Approximate values: calculated results with some random noise added.

If approximate DFT-HSE06 is used for interstitial Cu diffusion in hexagonal boron nitride (q=+1) (remark: The lowest form's or the saddle's largest moves, in the smaller cell and then in HSE06, add up to over 0.8 Å, so HSE06's value is less sure), the resulting migration energy barrier E_m parallel to the (0 0 1) plane is about 0.01 eV.
Based on approximate DFT-HSE06, the migration energy barrier E_m parallel to the (0 0 1) plane for V_{O}-mediated F_{O} diffusion in tetragonal tin monoxide (q=+1) is estimated at 1.5 eV.
Density functional theory with approximate DFT-r2SCAN puts the migration barrier along [0 1 0] for C migration by the interstitial mechanism in Al2O3 (C2/m, θ-phase, charge -2) at about 1.53 eV.
Evaluating the migration energy (E_m) for three-dimensional transport for interstitial O diffusion in silver (Ag) with approximate DFT-r2SCAN gives 0.17 eV.
We report the approximate DFT-HSE06 migration energy (E_m) for three-dimensional transport for V_{Al}-mediated B_{Al} diffusion in aluminum arsenide (AlAs) (q=-3) (remark: The lowest form's or the saddle's largest moves, in the smaller cell and then in HSE06, add up to over 0.8 Å, so HSE06's value is less sure) as about 2.57 eV.
When interstitial Sn diffusion in aluminum arsenide (AlAs) (q=+2) is treated with approximate DFT-r2SCAN, the migration energy (E_m) for three-dimensional transport is 0.88 eV.
Property: migration energy (E_m) for three-dimensional transport; system: interstitial H diffusion in gallium antimonide (GaSb) (q=-1); approximate DFT-r2SCAN value: about 0.96 eV.
The migration energy (E_m) for three-dimensional transport that approximate DFT-HSE06 assigns to V_{Ga}-mediated Sc_{Ga} diffusion in gallium antimonide (GaSb) (q=-3) is 1.7 eV.
Note on V_{Ga}-mediated Ti_{Ga} diffusion in gallium nitride (GaN) (q=-2): migration energy barrier E_m parallel to the (0 0 1) plane with approximate DFT-r2SCAN is 2.5 eV.
The approximate DFT-r2SCAN prediction for the migration barrier along [0 1 0] of Cu migration by the interstitial mechanism in Ga2O3 (C2/m, β-phase, charge +1) is about 0.06 eV.
What does approximate DFT-r2SCAN give for the migration energy barrier E_m parallel to the (0 0 1) plane of interstitial Mn diffusion in aluminum nitride (AlN) (q=+1) (remark: The lowest form's or the saddle's largest moves, in the smaller cell and then in HSE06, add up to over 0.8 Å, so HSE06's value is less sure; At the highest saddle the closed shell isn't the lowest electronic state; If the spin changes on the way, to 4 unpaired electrons, the barrier in r2SCAN could be as low as 0.92 eV; If the spin changes on the way, to 4 unpaired electrons, the barrier in HSE06 could be as low as 0.72 eV; If the spin changes on the way, to 2 unpaired electrons, the barrier in r2SCAN in the smaller cell could be as low as 1.69 eV)? about 2.6 eV.
